Rough figures, taken from calculations and perturbed at random.

The value we adopt for the approximate DFT-HSE06 (2+/+) level's depth below the conduction band minimum of Fe on Ga's site next to N on O's site in β-Ga2O3 (C2/m) (remark: Fe_Ga–N_O(+2) has rearranged away from the named sites; the host may rearrange around Fe_Ga–N_O(+2)) is 3.00 eV.
Approximate DFT-HSE06 puts the (0/2−) level's depth below the conduction band minimum for a complex of C incorporated on the N sublattice and interstitial H (C_N–Hᵢ) in sinoite (Si₂N₂O) (remark: C_N–H_i(-2) is lower with its parts further apart) at about 0.82 eV.
Here the (+/0) level's depth below the conduction band minimum for a complex of Y incorporated on the Al sublattice and Zr incorporated on the Al sublattice (YAl–ZrAl) in α-Al₂O₃ (R-3c, no. 167) is given by approximate DFT-HSE06 as 1.76 eV.
Our approximate DFT-HSE06 estimate of the (2−/3−) level's depth below the conduction band minimum for a complex of N incorporated on the O sublattice and Sr incorporated on the Hf sublattice (NO–SrHf) in HfO₂ (Pca2₁, no. 29) is 3.15 eV.
In this work, the (3+/+) level's depth below the conduction band minimum for a complex of S incorporated on the O sublattice and Ta incorporated on the Hf sublattice (SO–TaHf) in monoclinic HfO₂ (P2₁/c, no. 14) (remark: a level of S_O–Ta_Hf may be missing) at the approximate DFT-HSE06 level is about 3.8 eV.
Here the (2−/3−) level's depth below the conduction band minimum for a complex of Mg incorporated on the Si sublattice and Mg incorporated on the Si sublattice (MgSi–MgSi) in low quartz (SiO₂) (remark: Mg_Si–Mg_Si(-3) may not be converged; Mg_Si–Mg_Si can rearrange into a lower defect) is given by approximate DFT-HSE06 as about 3.13 eV.
For Ge on Zr's site next to interstitial O in monoclinic ZrO2 (P21/c), the approximate DFT-HSE06 (0/2−) level's depth below the conduction band minimum is 2.43 eV.
Density functional theory with approximate DFT-HSE06 puts the (2+/+) level's depth below the conduction band minimum for C on Si's site next to interstitial K in α-quartz SiO2 (P3221) at about 7.00 eV.
Density functional theory with approximate DFT-HSE06 puts the (4+/3+) level's depth below the conduction band minimum for Al on B's site next to B on N's site in h-BN (P63/mmc) (remark: Al_B–B_N(+4) may not be converged; Al_B–B_N(+3) may not be converged) at 5.72 eV.
The entry for Al on Zr's site next to N on O's site in HfZrO4 (Pc, an ordered alloy) records the approximate DFT-HSE06 (+/−) level's depth below the conduction band minimum as about 3.3 eV.
Approximate PBE0 predicts the (2−/3−) level's depth below the conduction band minimum for a complex of C incorporated on the O sublattice and the O vacancy (CO–VO) in baddeleyite-type HfO₂ (remark: at or just beyond a band edge in HSE06) to be about 0.67 eV.
For the (0/−) level's depth below the conduction band minimum for a vacancy of Al next to a vacancy of O in θ-Al2O3 (C2/m), the approximate DFT-HSE06 value is about 4.7 eV.
For reference, the approximate DFT-HSE06 (5+/3+) level's depth below the conduction band minimum for a complex of N incorporated on the O sublattice and Zn incorporated on the Sn sublattice (NO–ZnSn) in cassiterite (SnO₂) (remark: N_O–Zn_Sn(+5) may not be converged) is about 2.57 eV.
For reference, the approximate DFT-HSE06 (+/0) level's depth below the conduction band minimum for F incorporated on the O sublattice (FO) in m-ZrO₂ is 0.2 eV.
Based on approximate DFT-HSE06, the (0/−) level's depth below the conduction band minimum for a complex of Cl incorporated on the C sublattice and interstitial H (Cl_C–Hᵢ) in 4H-SiC is estimated at about -0.04 eV.
The approximate DFT-HSE06 number for the (0/−) level's depth below the conduction band minimum of a complex of substitutional B and interstitial Ni (B_Si–Niᵢ) in diamond cubic Si is 0.33 eV.
In this work, the (3+/+) level's depth below the conduction band minimum for a complex of Hf incorporated on the Ga sublattice and the O vacancy (HfGa–VO) in β-Ga₂O₃ (remark: Hf_Ga–v_O(+3) has rearranged away from the named sites) at the approximate DFT-HSE06 level is 1.9 eV.
